Q: What does ML-r²SCAN+rVV10 give for In2HfGeTe6 (P-3) (at 300 K)?
A: The percentage contribution of tunneling to thermal conductivity is 8.8.

Q: What does ML-r²SCAN give for tetragonal In2CuRh2FeTi2 (P-4m2)?
A: The magnon energy bandwidth is 310 meV.